Estimated by a model fitted to DFT

Formula	Space group	System	Theory	Result
wurtzite ZnO	-	P–Mo defect pair (P_Zn–Mo_Zn)	surrogate DFT-HSE06	binding energy Eb (Mo_Zn³⁺ + P_Zn³⁺ -> (Mo_Zn–P_Zn)⁶⁺, positive if bound) -2.82 eV
Si-I	-	Co–As defect pair (Coᵢ–As_Si)	ML-DFT-HSE06	binding energy Eb (As_Si⁺ + Coᵢ⁰ + e⁻ -> (As_Si–Coᵢ)⁰, positive if bound) 0.22 eV
2H-MoS₂	-	P–Ga defect pair (P_S–Ga_Mo)	estimated DFT-HSE06	binding energy Eb (EF at the VBM, positive if bound) 0.87 eV
cubic Y2O3	Ia-3	As on O's site next to N on O's site	estimated DFT-HSE06	binding energy Eb (EF at midgap, positive if bound) 1.09 eV
cubic Sc2O3	Ia-3	interstitial Cl next to interstitial K	ML-DFT-HSE06	binding energy Eb (Clᵢ⁻ + Kᵢ⁺ -> (Clᵢ–Kᵢ)⁰, positive if bound) 0.61 eV
β-Ga₂O₃	No. 12	Li–F defect pair (Liᵢ–F_O)	estimated DFT-HSE06	binding energy Eb (F_O⁺ + Liᵢ⁺ -> (F_O–Liᵢ)²⁺, positive if bound) -0.39 eV
monoclinic HfO₂	No. 14	Y–S defect pair (Y_Hf–S_O)	ML-estimated DFT-HSE06	binding energy Eb (S_O²⁺ + Y_Hf⁻ -> (S_O–Y_Hf)⁺, positive if bound) 0.74 eV
ordered Hf₀.₅Zr₀.₅O₂	No. 7	La–In defect pair (La_Zr–In_Zr), compositionally ordered alloy	estimated DFT-HSE06	binding energy Eb (In_Zr⁻ + La_Zr⁻ -> (In_Zr–La_Zr)²⁻, positive if bound) -0.1 eV
CuAu-I ordered In₀.₅Ga₀.₅As	No. 115	Sr–Mg defect pair (Sr_Ga–Mg_In), compositionally ordered alloy	ML-estimated DFT-HSE06	binding energy Eb (neutral defects, positive if bound) 0.33 eV
BN	No. 216	Cl–C defect pair (Cl_N–C_N)	ML-DFT-HSE06	binding energy Eb (C_N⁻ + Cl_N⁰ -> (C_N–Cl_N)⁻, positive if bound) 0.41 eV
InGaZnO4	P2/m	In on O's site next to Sn on In's site, an ordered alloy	estimated DFT-HSE06	binding energy Eb (In_O⁻ + Sn_In⁺ -> (In_O–Sn_In)⁰, positive if bound) 0.82 eV
α-Al₂O₃	-	N–Te defect pair (Nᵢ–Te_O)	surrogate DFT-HSE06	binding energy Eb (neutral defects, positive if bound) 0.35 eV
wurtzite AlN	P63mc	In on Al's site next to Si on N's site	ML-predicted DFT-HSE06	binding energy Eb (In_Al⁰ + Si_N³⁺ -> (In_Al–Si_N)³⁺, positive if bound) 0.82 eV
2H-WSe2	P63/mmc	Zn on W's site next to interstitial H	ML-DFT-HSE06	binding energy Eb (Zn_W³⁻ + Hᵢ⁰ -> (Zn_W–Hᵢ)³⁻, positive if bound) 1.23 eV
Si2N2O	Cmc21	Fe on Si's site next to a vacancy of Si	estimated DFT-HSE06	binding energy Eb (Fe_Si⁻ + v_Si⁰ -> (Fe_Si–v_Si)⁻, positive if bound) 0.87 eV
diamond-cubic Ge	No. 227	Li–Bi defect pair (Liᵢ–Bi_Ge)	surrogate DFT-HSE06	binding energy Eb (neutral defects, positive if bound) 0.06 eV
zinc-blende GaP	-	vacancy–Na defect pair (v_P–Na_Ga)	ML-estimated DFT-HSE06	binding energy Eb (EF at the VBM, positive if bound) 2.37 eV
A-La₂O₃	-	Mn–Mg defect pair (Mn_La–Mg_La)	estimated DFT-HSE06	binding energy Eb (Mg_La⁻ + Mn_La⁰ -> (Mg_La–Mn_La)⁻, positive if bound) 0.24 eV
monoclinic ZrO2	P21/c	P on Zr's site next to interstitial Fe	ML-estimated DFT-HSE06	binding energy Eb (neutral defects, positive if bound) 1.49 eV
zinc-blende InP	-	Nb–Cl defect pair (Nb_In–Cl_P)	ML-predicted DFT-HSE06	binding energy Eb (Cl_P⁺ + Nb_In⁰ -> (Cl_P–Nb_In)⁺, positive if bound) 0.68 eV
cubic In₂O₃	-	Na–Ca defect pair (Na_In–Ca_In)	surrogate DFT-HSE06	binding energy Eb (Ca_In⁻ + Na_In⁰ -> (Ca_In–Na_In)⁻, positive if bound) 0.73 eV
ceria (CeO₂)	No. 225	N–Ba defect pair (Nᵢ–Ba_Ce)	ML-DFT-HSE06	binding energy Eb (EF at midgap, positive if bound) 1.14 eV
wurtzite GaN	No. 186	P–P defect pair (P_N–P_Ga)	surrogate DFT-HSE06	binding energy Eb (P_Ga⁰ + P_N⁰ -> (P_Ga–P_N)⁰, positive if bound) 1.04 eV
B1 MgO	-	Cl–vacancy defect pair (Clᵢ–v_Mg)	ML-estimated DFT-HSE06	binding energy Eb (EF at the VBM, positive if bound) 2.35 eV